ML estimates:

Compound	Symmetry	Case	Method	Remark	Ionization potential [eV]
Sr2SmNbO6	Fm-3m	(331) surface, from the bulk band edges	ML-HSE06 hybrid DFT	4f levels left out	5.75
PbS (001) surface	P212121	from the bulk band edges	ML-HSE06 hybrid DFT	-	5.11
MgO	F-43m	(100) surface, from the bulk band edges	ML-HSE06 hybrid DFT	-	6.37
SnAl4O7	Pmn21	(100) surface, from the bulk band edges	ML-HSE06 hybrid DFT	-	6.86
β-ZrNCl (0001) surface	-	from the bulk band edges	ML-r²SCAN+rVV10	-	6.81
Gd3TiH2Pb3Br2O9 (111) surface	C2	from the bulk band edges	ML-HSE06 hybrid DFT	-	5.39
BaY(BO3)F2 (10-12) surface	P-62c	from the bulk band edges	ML-HSE06 hybrid DFT	-	7.64
NaLaS2 (0001) surface	R-3m	from the bulk band edges	ML-r²SCAN+rVV10	-	4.21